1. CuSnF<sub>6</sub> [R-3], vacant fluorine site (Va<sub>F</sub>): ML-DD-RSH-CAM (remark: further charges may be stable) transition level ε(+/0) measured from the VBM 5.68 eV
2. Sr3BiP [Pm-3m]: ML-r2SCAN+rVV10 hole effective mass 0.317 m₀
3. TlTa<sub>6</sub>Se<sub>8</sub> [R-3], neutral vacant selenium site (Va<sub>Se</sub>), Se-rich: ML-DFT-r2SCAN defect formation energy 3.45 eV
4. Cs<sub>3</sub>BiO<sub>4</sub> [Pnma]: ML-DFT-r2SCAN G 9.8 GPa
5. Y<sub>2</sub>AgTl [Fm-3m]: ML-DFT-r2SCAN estimated VBM–CBM gap 0.00 eV
6. RbLiZnO<sub>2</sub> [I-4m2]: ML-DFT-r2SCAN ΔH<sub>f</sub> -1.66 eV per atom
7. CaSr<sub>2</sub>MnS<sub>4</sub> [Cmcm]: ML-DFT-HSE06 ε<sub>∞</sub> 4.48
8. amorphous Si67Sc17Y10Al6 oxide: ML-DFT-r2SCAN (remark: a learned potential made the glass) form. energy -3.13 eV per atom
9. cubic CsAu (110)/rhombohedral MoS<sub>2</sub> (0001) heterojunction: ML-r2SCAN+rVV10 with HSE06 band edges valence-band edge of the film above that of the substrate 1.36 eV
10. NaTc<sub>2</sub>AgO<sub>4</sub>F<sub>8</sub> [P-1]: ML-r2SCAN+rVV10 CBM effective mass 14.5 m₀
11. amorphous 34.9Ga<sub>2</sub>O<sub>3</sub>·20.2In<sub>2</sub>O<sub>3</sub>·29.5SnO<sub>2</sub>·15.5WO<sub>3</sub>: ML-r2SCAN+rVV10 (remark: a learned potential made the glass) elastic modulus (E) 107 GPa
12. Na<sub>3</sub>RhO<sub>3</sub> [I-43m], hydrogen interstitial (H<sub>i</sub>): ML-r2SCAN with HSE06 band edges (remark: further charges may be stable) acceptor ionization energy (0/-) 2.28 eV
13. La<sub>4</sub>Si<sub>2</sub>O<sub>7</sub>S<sub>3</sub> [I4<sub>1</sub>/amd]: ML-DFT-r2SCAN ε<sub>∞</sub> 4.79
14. amorphous 45.7ZnO·36.5ZrO<sub>2</sub>·16.2SnO<sub>2</sub>·1.5Ga<sub>2</sub>O<sub>3</sub>: ML-r2SCAN+rVV10 (remark: a learned potential made the glass) mass per unit volume 5.74 g cm⁻³
15. Al<sub>0.0625</sub>Ga<sub>0.9375</sub>As<sub>0.125</sub>Sb<sub>0.875</sub>–AlAs<sub>0.5625</sub>Sb<sub>0.4375</sub> heterointerface, strained to InP (001): ML-HSE06+SOC (remark: this method failed a lab check) valence-band edge of the first layer above that of the second layer 0.86 eV
16. cubic MgRh<sub>2</sub>O<sub>4</sub> (110)/cubic GaN (110) heterojunction: ML-r2SCAN+rVV10 with HSE06 band edges valence-band edge of the film above that of the substrate 0.26 eV
17. Ba2Ag2NiO2Se2 [I4/mmm], Ag migration by the interstitial mechanism, charge: 1, path: the easiest: ML-HSE06 on a learned potential's paths E<sub>m</sub> 0.01 eV
18. LaAl<sub>0.75</sub>Sc<sub>0.25</sub>O<sub>3</sub>–BaHf<sub>0.75</sub>Sn<sub>0.25</sub>O<sub>3</sub> heterointerface, strained to Sr<sub>0.5</sub>Pb<sub>0.5</sub>ZrO<sub>3</sub> (001): an ML model of a dielectric-dependent hybrid+SOC (remark: this method failed a lab check) conduction-band edge of the second layer above that of the first layer 0.02 eV
19. Ca<sub>2</sub>VO<sub>4</sub>F [P2<sub>1</sub>/c]: ML-DFT-HSE06 estimated VBM–CBM gap 5.49 eV
20. Y3IrAg [Fmmm]: ML-DFT-r2SCAN ΔH<sub>f</sub> -0.53 eV per atom
21. R-3m RbLaSe2(10-14) on P4/n SrBr2(001): ML-r2SCAN+rVV10 with HSE06 band edges valence-band edge of the film above that of the substrate 1.42 eV
22. Cs<sub>5</sub>Hf<sub>3</sub>AsSe<sub>6</sub>O<sub>19</sub> [P1]: ML-r2SCAN+rVV10 ΔH<sub>f</sub> -2.02 eV per atom
23. trimagnesium diantimonide [I-42d], vacant magnesium site (Va<sub>Mg</sub>): ML-r2SCAN+rVV10 with HSE06 band edges (remark: further charges may be stable) acceptor ionization energy (0/-) 0.17 eV
24. GdAgOS [Cm]: ML-DFT-r2SCAN CBM effective mass 0.41 m₀
25. elemental gallium [Fm-3m], dilute solid solution of scandium: ML-DFT-r2SCAN dissolution energy from the elemental solute -1.53 eV
26. ZnGa8Co2 [C2/m]: ML-DFT-r2SCAN G 37.1 GPa
27. C6S2F4 [P21/c], (100) surface: ML-r2SCAN+rVV10 surface formation energy 0.12 J/m²
28. Sc<sub>2</sub>NiSi [Amm2], (102) surface: ML-DFT-r2SCAN electron work function 3.76 eV
29. BaSnO3/Ba0.5Pb0.5SnO3 on PrScO3(001): an ML model of a dielectric-dependent hybrid+SOC (remark: this method failed a lab check) conduction-band edge of the second layer above that of the first layer 0.18 eV
30. NbAu2 on AlGaAs2(110): ML-DFT-r2SCAN interface energy per unit area 1.12 J/m²
31. Pd<sub>2</sub>Ge/4H-SiC (0001) Schottky junction: ML-DFT-r2SCAN interface energy per unit area 1.59 J/m²
32. F in Al at 750 K: ML-DFT-r2SCAN Gibbs energy of GB segregation -0.73 eV